Within ML-r2SCAN, amorphous Ti89Lu5O6 oxynitride with 17% N (remark: a learned potential made the glass) is found to have a static dielectric constant of 32.8.
Within ML-r2SCAN with hybrid band edges, the a-Ta0.8Mg0.2O2.2/gallium nitride interface (remark: a learned potential made the glass; this method failed a lab check) is found to have an electron barrier of 1.45 eV.
Within ML-r2SCAN+rVV10, cubic sodium chloride (100) deposited on rhombohedral silver indium oxide (01-12) (remark: this method failed a lab check) is found to have a work of separation of 0.48 J/m².
Within ML-r2SCAN+rVV10, C8H15ClN2O [P-1] is found to have a mean electron mass of 5.6 electron masses.
Mo3Os on InGaP2(110) was studied in ML-r2SCAN, where its interface energy equals 1.04 J/m².
Within ML-r2SCAN with HSE06 band edges, a missing Sc atom (VSc) in monoclinic Al3ScN4 [Cm, monoclinic] (remark: further charges may be stable) is found to have a transition level above valence band (0/-1) of 2.18 eV.
Within ML-r2SCAN+rVV10 with HSE06 band edges, a rhombohedral Bi2Te2S(0001)/monoclinic arsenic trisulfide (010) junction is found to have a valence offset (film less substrate) of 0.82 eV.
tetragonal ZnCdMgAs2 [P4_2/nmc, tetragonal] (T/K = 300) was studied in ML-r2SCAN, where its isotopically pure lattice thermal conductivity equals 1.05 W/(m K).
monoclinic barium hexafluorostannate [P2_1/c, monoclinic] was studied in ML-r2SCAN (remark: without LO-TO splitting), where its top optical phonon equals 594 cm⁻¹.
Within ML-r2SCAN, the Al host with Au solute at T = 900 K is found to have a free energy of segregation to grain boundaries of -0.43 eV.
(V,Tl)O_x-inserted amorphous SiO2/HfO2 (inserted cations: 75% V, 25% Tl) was studied in ML-r2SCAN (remark: a learned potential made the glass; this method failed a lab check; the HfO2 is largely crystalline), where its threshold shift equals -0.515 V.
Within ML-r2SCAN+U, monoclinic Ga2V5Sr2O14 [C2/m, monoclinic] (remark: without LO-TO splitting) is found to have a top optical phonon of 811 cm⁻¹.
Within ML-r2SCAN+rVV10 with HSE06 band edges, ML hafnium disulfide in contact with rhodium(111) (remark: this method failed a lab check) is found to have an electron barrier of 0.55 eV.
Within ML-r2SCAN+rVV10, monoclinic InK5Se4 [P2_1/c, monoclinic] is found to have a hole mass of 6.4 m_e.
Within ML-r2SCAN, a (110)-oriented surface of cubic Zr3YO [Pm-3m, cubic] is found to have a work function of 3.23 eV.
A (110)-oriented surface of orthorhombic In2ZnSiN4 [Pmn2_1, orthorhombic] was studied in ML-BEEF-vdW, on RPBE's structures, where its adsorption energy of CO by BEEF-vdW equals -0.86 eV.
Within ML-r2SCAN with HSE06 band edges, a Mo3Ge/gallium arsenide (100) Schottky contact (remark: this method failed a lab check) is found to have an electron barrier of 0.63 eV.
Within ML-r2SCAN+rVV10 with HSE06 band edges, In(101) on LiTaO3(11−20) (lithium niobate structure) is found to have an electron barrier of 0.92 eV.
Within ML-r2SCAN+rVV10, a dilute Bi dopant in hexagonal germanium [P6_3/mmc, hexagonal] is found to have a heat of solution from its element of 1.52 eV.
Se-P-Ge glass (26 at.% P and 14 at.% Ge, balance Se) was studied in ML-r2SCAN+rVV10 (remark: a learned potential made the glass), where its density equals 3.80 g/cm³.
the a-Sc2Sn2O7/indium antimonide interface was studied in ML-r2SCAN with hybrid band edges (remark: a learned potential made the glass; this method failed a lab check), where its electron barrier equals 1.43 eV.
Within ML-r2SCAN with HSE06 band edges, a Ca-on-Al antisite defect (CaAl) in monoclinic AlScCa3SiS8 [Pc, monoclinic] (in the growth limit that most favours this defect) (remark: further charges may be stable) is found to have a formation energy with Fermi level in mid gap of 1.26 eV.
A (0001)-oriented surface of rhombohedral Sn2Nb2N [R-3m, rhombohedral] was studied in ML-r2SCAN+rVV10, where its work function equals 4.95 eV.
Within ML-HSE06+SOC, Mg0.125Cd0.1875Zn0.6875O/In0.0625Al0.625Ga0.3125N on AlN(10−10) (remark: this method failed a lab check) is found to have a hole barrier from the first layer into the second of 0.45 eV.